Estimated by a model fitted to DFT

* film of half-Heusler LiAlSi (110) on tetragonal SrS2 (001): ML-predicted r2SCAN+rVV10 work of separation 1.93 J/m²
* film of cubic TiNiSn (110) on tetragonal CsAuCl3 (112): ML-predicted r2SCAN+rVV10 work of separation 1.89 J/m²
* film of hexagonal TiB2 (10-11) on tetragonal Mo2N (100): ML-predicted r2SCAN+rVV10 work of separation 3.65 J/m²
* film of tetragonal TiAl (101) on tetragonal Mo5Si3 (110): ML-predicted r2SCAN+rVV10 work of separation 3.91 J/m²